Cl6Ga2Zr (P21/c, No. 14) was studied in ML-r²SCAN+rVV10, where its mean electron mass equals 2.9 electron masses. Si14H10F2N2S2 (P21/c) was studied in ML-r²SCAN+rVV10, where its mean electron mass equals 1.09 electron masses. BeCdSe2 (Cm, No. 8) was studied in ML-DFT-r2SCAN, where its mean electron mass equals 0.190 electron masses. Within ML-r²SCAN+rVV10, AgBiRb2 (Cmcm, No. 63) is found to have a mean electron mass of 0.263 electron masses.